Values estimated by a neural network for materials that may not exist.

[ML-r²SCAN+U on a learned potential's paths] Ac6Mg5Sc4O20 (P1), V_{Mg} migration, ion charge: 2, path: the easiest: migration barrier E_m = 2.97 eV
[ML-r2SCAN] SrRh (Cmcm), (010) surface: r²SCAN adsorption energy of H = -0.81 eV
[ML-r²SCAN+rVV10] Ga2S3 (I41md), neutral S vacancy (VS), S-rich: formation enthalpy = 2.17 eV
[ML-r2SCAN] LaCoN2 (C2/m): bulk modulus K = 128 GPa
[ML-r²SCAN+rVV10 with HSE06 band edges] FeNi3(100)/SrTiO3(100) interface (remark: this method failed a lab check): n-type barrier height = 0.37 eV
[ML-r2SCAN] AgCu3TiS4 (P-43m): m_h* = 1.03 m_0
[ML-r2SCAN] MoAs4WO16 (P2/c), As and W on each other's sites, charge: 0: energy required to interchange two atoms on nearby lattice sites = 1.05 eV
[ML-r2SCAN] Nb2PtGa3 (P63/mmc): bulk modulus K = 186 GPa
[ML-r²SCAN+U] Mg3NiAu4Br20 (I-43m): m_h* = 4.9 m_0
[ML-r²SCAN+rVV10] Ni(110) contact to ZrSe2 monolayer: ideal work of separation (unrelaxed) = 1.60 J/m^2
[ML-r2SCAN] amorphous Fe68Co16B13Zr3 (remark: a learned potential made the glass): density (d) = 7.61 g/cm^3
[ML-r²SCAN+rVV10] Cs2AgTaSe4 (Fddd), neutral Se vacancy (VSe), Se-rich: formation enthalpy = 3.22 eV
[ML-r2SCAN] amorphous Mg0.94Ti0.06O0.63N0.28 (remark: a learned potential made the glass): formation energy = -2.05 eV atom⁻¹
[ML-r2SCAN] Rb2Ca(SiO3)2 (C2/m): electron band mass = 0.48 m_0
[ML-r²SCAN with HSE06 band edges] Sr4Ge2O7Cl2 (P21/c), O on Cl's site, in the growth that favours it most (remark: further charges may be stable): defect formation energy with E_F halfway between the VBM and CBM = 1.24 eV
[ML-r2SCAN] amorphous B53Si24Ge23 oxide (remark: a learned potential made the glass): static relative permittivity = 4.03
[ML-HSE06] (001)-oriented ZnGa2GeAs4 surface (I-42m), from the bulk band edges: valence band maximum below the vacuum level = 4.97 eV
[ML-r2SCAN] Pt4ZnSn (P4/mmm): heat of formation = -0.41 eV atom⁻¹
[ML-r²SCAN+rVV10] amorphous Al2O3-HfO2-Y2O3 (molar ratio 54:38.7:7.3) (remark: a learned potential made the glass): Young's modulus (Y) = 149 GPa
[ML-r²SCAN+rVV10 with HSE06 band edges] TaS2(0001)/BaSnO3(100) interface (remark: this method failed a lab check): n-type barrier height = 1.68 eV
[ML-HSE06] Sr10Sb3AsO4 (C2/m): predicted E_g = 1.73 eV
[ML-r²SCAN+D3] amorphous Ge45Se33As12Si10 (remark: a learned potential made the glass): formation energy = -0.06 eV atom⁻¹
[ML-r2SCAN] Ti2Cr2GaC3 (P63/mmc): predicted E_g = 0.00 eV
[ML-r²SCAN+rVV10] Cd(0001)–Si-terminated Mo3Si(110) (A15 type) interface (remark: this method failed a lab check): ideal work of separation (W_sep) = 1.60 J/m^2